formula; space group; case; functional; remark; result
tetragonal U₂PdC₂; I4/mmm; -; ML-r2SCAN+rVV10; -; bulk modulus 159 GPa
hexagonal Ru₉GaGe₂; P6₃/mmc; -; ML-r2SCAN meta-GGA; -; E_f 0.0 eV per atom
orthorhombic Sc₂Sn₃TeO₁₂; Cmm2; Sn diffusion via vacancies, ion charge: 3, path: the easiest; ML-r2SCAN on a learned potential's paths; -; diffusion energy barrier 2.6 eV
trigonal RaCoOsO₆; P312; -; ML-HSE06 hybrid DFT; -; electronic dielectric constant 5.3
cubic TiCo₄Al; F4̄3m; -; ML-r2SCAN meta-GGA; -; orientation-averaged linear expansion coefficient α(300 K) 11 ×10⁻⁶ K⁻¹
Al(110) [Fm3̄m]/Te(101̄0) [P3₁21]; -; -; ML-r2SCAN+rVV10 with HSE06 band edges; this method failed a lab check; φBn 0.3 eV
cubic La₆CoSn₂; Fm3̄m; -; ML-r2SCAN+rVV10; -; E_f -0.5 eV per atom
Si/Si0.96875Ge0.03125 on InP(001); -; -; ML-HSE06 + spin-orbit coupling; this method failed a lab check; CBM of Si₀.₉₆₈₇₅Ge₀.₀₃₁₂₅ relative to Si 0.0 eV
orthorhombic Sm₁₂ZnGa₃Sn₂; Cmcm; -; ML-r2SCAN meta-GGA; -; bare plasma frequency ωpl 1.5 eV
As2O5; P41212; F on O's site; ML-r2SCAN with HSE06 band edges; further charges may be stable; (0/+1) CTL above the VBM 3.3 eV
SiO₂(011̄1) [P3₂21] covered by AgInS₂(110) [I4̄2d]; -; -; ML-r2SCAN+rVV10 with HSE06 band edges; -; VBM of AgInS₂ relative to SiO₂ 3.1 eV
orthorhombic TiHf₂C₃(130) surface; Immm; -; ML-r2SCAN meta-GGA; -; E_vac − EF 4.3 eV